Machine-learning estimates, not calculations

formula; method; remark; ideal work of separation [J/m^2]
film of Co2MnSi(110) on monoclinic Ga2O3(100); ML-predicted r2SCAN+rVV10; this method failed a lab check: work of separation; 0.93
film of MgAg(110) on RbCaF3(110); ML-predicted r2SCAN+rVV10; this method failed a lab check: work of separation; 0.74
Sr(111) in contact with B-ended ScB2(11−21); ML-predicted r2SCAN+rVV10; this method has passed no lab check, and failed one on pairs that react; 2.22
film of Ti2AlC(0001) on K2S(110); ML-predicted r2SCAN+rVV10; this method failed a lab check: work of separation; 1.25
film of ZrOS(110) on perovskite CaSnO3(001); ML-predicted r2SCAN+rVV10; -; 1.74
film of PtCoO2(01-12) on Y4C5(010); ML-predicted r2SCAN+rVV10; -; 2.62
Ca(001) on SrMoO3(110) (cubic perovskite structure); ML-predicted r2SCAN+rVV10; this method has passed no lab check, and failed one on pairs that react; 1.68
Im-3m W(100) on P63/mmc RhTe(10-10); ML-predicted r2SCAN+rVV10; -; 3.55
film of VN(100) on ThTe(111); ML-predicted r2SCAN+rVV10; -; 1.94
Pbam Y4C5(010) on C2/m MgV2O6(001); ML-predicted r2SCAN+rVV10; this method failed a lab check: work of separation; 2.65
P63/mmc Mg(10-10) on Pm-3m MgPd(100); ML-predicted r2SCAN+rVV10; -; 3.02
film of V2AlC(0001) on ZrTe(10-10); ML-predicted r2SCAN+rVV10; -; 2.27
film of Ti3AlC(111) on TaMoN(001); ML-predicted r2SCAN+rVV10; -; 2.85
film of TaS3(10-1) on CoPt(100); ML-predicted r2SCAN+rVV10; -; 1.83
film of BaSnF6(01-12) on TeO2(100); ML-predicted r2SCAN+rVV10; -; 0.43
film of TaSb2(20-1) on Fe(110); ML-predicted r2SCAN+rVV10; -; 2.75
film of V3Si(100) on PrHg(111); ML-predicted r2SCAN+rVV10; -; 2.65
P-3m1 Hf2N2S(0001) on R-3m B6As(0001); ML-predicted r2SCAN+rVV10; -; 2.59
Fm-3m Co2FeAl(100) on I-4 Ni3P(100); ML-predicted r2SCAN+rVV10; -; 3.94
Ag(001) in contact with BaO-ended BaSnO3(001); ML-predicted r2SCAN+rVV10; this method failed a lab check: a work of adhesion's change between two substrates; 0.63
film of TiSi2(111) [Fddd] on YB2(11-20); ML-predicted r2SCAN+rVV10; -; 2.95
P6/mmm TaB2(0001) on Fd-3m YPt2(100); ML-predicted r2SCAN+rVV10; -; 4.34
Pm-3m PbTiO3(100) on Fm-3m LiF(100); ML-predicted r2SCAN+rVV10; -; 1.31
film of cubic CuI(100) on CdZnTe2(001) [zincblende (100)]; ML-predicted r2SCAN+rVV10; -; 0.71